compound  space group  system  functional  energy to exchange two nearby atoms [eV]
orthorhombic NaLi2InGe4 (sodium lithium indium germanide)  Pmmm  Ge–Li antisite pair, charge: 0  ML-r2SCAN meta-GGA  1.10
cubic Nd3Te4 (neodymium telluride)  I-43d  Nd–Te antisite pair, charge: 0  ML-r2SCAN+rVV10  5.17